| crystal | symmetry | theory | remark | result |
|---|---|---|---|---|
| AlTiNbO₆ | No. 30 | ML-hybrid DFT (HSE06) | - | estimated electronic band gap 4.29 eV |
| amorphous La49Nb26Al25 oxide | - | ML-DFT (r2SCAN) | a learned potential made the glass | static k value 20.3 |
| YIF8 | P21 | ML-r²SCAN+rVV10 | - | ε_s 7.1 |
| Cr₂Os₆C | No. 164 | ML-DFT (r2SCAN) | - | shear modulus μ 230 GPa |
| GdAlO₃(100)/Sc₂S₃(001) interface | - | ML-r²SCAN+rVV10 with HSE06 band edges | 4f levels left out | hole barrier from the film into the substrate -2.16 eV |
| P3121 BeF2(10-10) on R-3m Ba3V2O8(0001) | - | ML-r²SCAN+rVV10 | this method failed a lab check | work of separation W_sep 0.85 J/m^2 |
| (210)-oriented LaYAgGa surface | No. 99 | ML-DFT (r2SCAN) | - | E_ads(Cl) from r2SCAN -3.05 eV |
| film of CdTe(110) on Lu₂O₃(100) | - | ML-r²SCAN+rVV10 | this method failed a lab check | work of separation W_sep 0.84 J/m^2 |